Neural-network predictions for possibly hypothetical materials.

ML-r2SCAN gives molybdenum containing dissolved iodine at 750 kelvin a ΔG$_{seg}$ (bulk → GB) of -1.71 eV.

ML-r2SCAN predicts that tantalum containing dissolved vanadium at 750 kelvin has a ΔG$_{seg}$ (bulk → GB) of -0.35 eV.

ML-r2SCAN predicts that aluminum containing dissolved bromine at 750 kelvin has a ΔG$_{seg}$ (bulk → GB) of -1.61 eV.

ML-r2SCAN predicts that tantalum containing dissolved zirconium at 550 kelvin has a ΔG$_{seg}$ (bulk → GB) of -0.54 eV.

ML-r2SCAN predicts that titanium containing dissolved arsenic at 800 kelvin has a ΔG$_{seg}$ (bulk → GB) of -0.46 eV.

ML-r2SCAN gives tungsten containing dissolved germanium at 700 kelvin a ΔG$_{seg}$ (bulk → GB) of -1.50 eV.

ML-r2SCAN predicts that Zn in Pt at 800 K has a ΔG$_{seg}$ (bulk → GB) of 0.02 eV.

ML-r2SCAN predicts that copper containing dissolved fluorine at 400 kelvin has a ΔG$_{seg}$ (bulk → GB) of -1.01 eV.

ML-r2SCAN gives molybdenum containing dissolved titanium at 650 kelvin a ΔG$_{seg}$ (bulk → GB) of -0.10 eV.

ML-r2SCAN predicts that nickel containing dissolved antimony at 750 kelvin has a ΔG$_{seg}$ (bulk → GB) of -0.73 eV.

ML-r2SCAN gives Zn in W at 550 K a ΔG$_{seg}$ (bulk → GB) of -0.92 eV.

ML-r2SCAN predicts that Ca in Rh at 400 K has a ΔG$_{seg}$ (bulk → GB) of -1.28 eV.

ML-r2SCAN predicts that C in Al at 700 K has a ΔG$_{seg}$ (bulk → GB) of -0.46 eV.

ML-r2SCAN gives nickel containing dissolved silicon at 700 kelvin a ΔG$_{seg}$ (bulk → GB) of -0.39 eV.

ML-r2SCAN gives tantalum containing dissolved vanadium at 600 kelvin a ΔG$_{seg}$ (bulk → GB) of -0.36 eV.

ML-r2SCAN gives La in Ru at 550 K a ΔG$_{seg}$ (bulk → GB) of -1.62 eV.

ML-r2SCAN gives silver containing dissolved zirconium at 500 kelvin a ΔG$_{seg}$ (bulk → GB) of -0.16 eV.

ML-r2SCAN gives platinum containing dissolved fluorine at 400 kelvin a ΔG$_{seg}$ (bulk → GB) of -0.70 eV.

ML-r2SCAN gives platinum containing dissolved barium at 700 kelvin a ΔG$_{seg}$ (bulk → GB) of -1.94 eV.

ML-r2SCAN gives platinum containing dissolved zinc at 700 kelvin a ΔG$_{seg}$ (bulk → GB) of 0.02 eV.

ML-r2SCAN predicts that Ta in Ti at 550 K has a ΔG$_{seg}$ (bulk → GB) of -0.21 eV.

ML-r2SCAN gives Br in Ru at 550 K a ΔG$_{seg}$ (bulk → GB) of -1.59 eV.

ML-r2SCAN gives titanium containing dissolved magnesium at 850 kelvin a ΔG$_{seg}$ (bulk → GB) of -0.17 eV.

ML-r2SCAN predicts that cobalt containing dissolved chromium at 650 kelvin has a ΔG$_{seg}$ (bulk → GB) of -0.20 eV.

ML-r2SCAN gives aluminum containing dissolved rhodium at 400 kelvin a ΔG$_{seg}$ (bulk → GB) of -0.52 eV.

ML-r2SCAN gives ruthenium containing dissolved lithium at 850 kelvin a ΔG$_{seg}$ (bulk → GB) of -0.49 eV.

ML-r2SCAN predicts that aluminum containing dissolved tungsten at 550 kelvin has a ΔG$_{seg}$ (bulk → GB) of -0.36 eV.

ML-r2SCAN predicts that cobalt containing dissolved antimony at 450 kelvin has a ΔG$_{seg}$ (bulk → GB) of -0.69 eV.

ML-r2SCAN predicts that Be in Al at 400 K has a ΔG$_{seg}$ (bulk → GB) of -0.39 eV.

ML-r2SCAN gives gold containing dissolved antimony at 800 kelvin a ΔG$_{seg}$ (bulk → GB) of -0.34 eV.

ML-r2SCAN gives cobalt containing dissolved sulfur at 900 kelvin a ΔG$_{seg}$ (bulk → GB) of -1.01 eV.